About these data: all values are estimated by a machine-learned model of the named method and are neither calculated nor measured. Some random noise has been added.

Within ML-predicted DFT (r2SCAN), the segregation energy (negative when the best interface site is more stable than a site inside the semiconductor) for one tantalum atom in an interstitial position at an interface site in the PdSi/Si (110) stack (remark: an idealized interface) comes to -2.0 eV.
Our ML-predicted DFT (r2SCAN) estimate of the segregation energy per dopant atom for an extra oxygen atom between lattice sites at the interface of Ge (111) with an overlayer of Mo3Si (remark: an idealized interface) is -0.9 eV.
If ML-predicted DFT (r2SCAN) is used for substitutional sulfur on the Si site at the junction of TiB and Si (100) (remark: an idealized interface), the resulting best-site segregation energy (interface minus semiconductor interior) is -2.33 eV.
Note on an extra niobium atom between lattice sites at the interface between Sb and Si (111) (remark: an idealized interface): segregation energy (dopant energy at the best interface site minus that inside the semiconductor) with ML-predicted DFT (r2SCAN) is -0.67 eV.
In the ML-predicted DFT (r2SCAN) description of an interstitial titanium atom at the interface of amorphous AlN0.14O1.29 on Si (100) (remark: an idealized interface; a learned potential made the glass), the interfacial dopant segregation energy is about -0.27 eV.
Here the segregation energy per atom (most stable interface position minus a position inside the semiconductor) for an interstitial fluorine atom at the interface of ZrGe2 on Ge (100) (remark: an idealized interface) is given by ML-predicted DFT (r2SCAN) as -1.94 eV.
The ML-predicted DFT (r2SCAN) functional places the minimum segregation energy (interface minus semiconductor interior, at the most favourable site) for gold at an interstitial site at the interface that Si (100) forms with Pd2B (relaxed from COD 1511294) (remark: an idealized interface) at -2.10 eV.
Question: For cobalt at an interstitial site located at the SiGe (110)/NiSi boundary (remark: an idealized interface), what is the interfacial segregation energy in ML-predicted DFT (r2SCAN)? Answer: -2.0 eV.
What does ML-predicted DFT (r2SCAN) give for the segregation energy (final minus initial energy as the dopant leaves the semiconductor interior for the best interface site) of one sulfur atom in place of a host Si atom at an interface site in the Ti3Rh5/SiGe (100) stack (remark: an idealized interface)? -1.92 eV.
[ML-predicted DFT (r2SCAN)] The dopant segregation energy for the Mo_i defect located at the Si (100)/amorphous Zr0.9Y0.1O1.95 boundary (remark: an idealized interface; a learned potential made the glass) is 0.0 eV.
